At the ML-r2SCAN meta-GGA level, crystalline MoPd deposited on a-Al₂O₃ (remark: a learned potential made the glass) shows a work of adhesion W_ad for rigid separation of 1.84 J/m2.
According to ML-r2SCAN meta-GGA, crystalline OsMo on amorphous ZrO2 (remark: a learned potential made the glass) has a work of adhesion W_ad for rigid separation of 2.89 J/m2.
At the ML-r2SCAN meta-GGA level, crystalline NbScN₂ deposited on a-HfSiO₄, interfacial oxygen 4.5 nm⁻² (remark: a learned potential made the glass) shows a work of adhesion W_ad for rigid separation of 3.26 J/m2.
According to ML-r2SCAN meta-GGA, crystalline AlHf deposited on a-SiO₂ (remark: a learned potential made the glass) has a work of adhesion W_ad for rigid separation of 2.26 J/m2.
According to ML-r2SCAN meta-GGA, crystalline Fe₃Mo deposited on a-HfO₂ (remark: a learned potential made the glass) has a work of adhesion W_ad for rigid separation of 2.41 J/m2.
According to ML-r2SCAN meta-GGA, Cd₃Ni deposited on a-HfO₂, interfacial oxygen 4.5 nm⁻² (remark: a learned potential made the glass) has a work of adhesion W_ad for rigid separation of 2.73 J/m2.
According to ML-r2SCAN meta-GGA, largely disordered BaHf deposited on a-HfSiO₄, interfacial oxygen 7 nm⁻² (remark: a learned potential made the glass) has a work of adhesion W_ad for rigid separation of 2.46 J/m2.
According to ML-r2SCAN meta-GGA, Sc3Mo on amorphous HfO2 with 7 O/nm² between them (remark: a learned potential made the glass) has a work of adhesion W_ad for rigid separation of 3.46 J/m2.
According to ML-r2SCAN meta-GGA, Ti₃Sb deposited on a-ZrO₂, interfacial oxygen 7 nm⁻² (remark: a learned potential made the glass) has a work of adhesion W_ad for rigid separation of 3.48 J/m2.
According to ML-r2SCAN meta-GGA, largely disordered ScTa deposited on a-HfSiO₄ (remark: a learned potential made the glass) has a work of adhesion W_ad for rigid separation of 3.69 J/m2.
According to ML-r2SCAN meta-GGA, crystalline NbRe deposited on a-SiO₂ (remark: a learned potential made the glass) has a work of adhesion W_ad for rigid separation of 2.26 J/m2.
According to ML-r2SCAN meta-GGA, La₃Ba deposited on a-HfO₂ (remark: a learned potential made the glass) has a work of adhesion W_ad for rigid separation of 2.74 J/m2.
At the ML-r2SCAN meta-GGA level, largely disordered NbSn deposited on a-ZrO₂, interfacial oxygen 4.5 nm⁻² (remark: a learned potential made the glass) shows a work of adhesion W_ad for rigid separation of 2.62 J/m2.
According to ML-r2SCAN meta-GGA, largely disordered Pt₃Ni deposited on a-Al₂O₃, interfacial oxygen 2 nm⁻² (remark: a learned potential made the glass) has a work of adhesion W_ad for rigid separation of 1.59 J/m2.
According to ML-r2SCAN meta-GGA, crystalline HfTiN₂ deposited on a-Al₂O₃, interfacial oxygen 4.5 nm⁻² (remark: a learned potential made the glass) has a work of adhesion W_ad for rigid separation of 4.41 J/m2.
At the ML-r2SCAN meta-GGA level, largely disordered NbPt deposited on a-HfO₂, interfacial oxygen 4.5 nm⁻² (remark: a learned potential made the glass) shows a work of adhesion W_ad for rigid separation of 3.72 J/m2.